# Approximate values from a learned model for known or invented materials (not first-principles results)

* Mg2ZnCu6P6 (P-4m2, no. 115): ML-DFT-r2SCAN electronic density of states at the Fermi level N(EF) 0.348 per eV per atom
* manganese silicide (P6/mmm, no. 191): ML-DFT-r2SCAN logarithmic volume derivative of the magnetic moment 1.30
* SmNiBa (P-62m, no. 189): ML-DFT-r2SCAN interband contribution to ε2 at 2 eV 17.4
* glassy Ge0.54Si0.14Te0.32: ML-r2SCAN+rVV10 (remark: a learned potential made the glass) average coordination number 3.4
* Mg2GaSbO6 (R3, no. 146): ML-DFT-r2SCAN highest piezoelectric harvester figure of merit 2.80 GPa
* CsHo2Li3Se5 (Cmcm, no. 63): ML-r2SCAN+rVV10 highest lattice vibrational frequency 412 cm^-1
* Zr5Ga2C3 (R-3m, no. 166): ML-DFT-r2SCAN vF,rms 5.84 ×10⁵ m/s
* Ti4In2Ga5 (P2/m, no. 10): ML-DFT-r2SCAN figure of merit ρλ along the optimal transport axis 21.9 ×10⁻¹⁶ Ω m²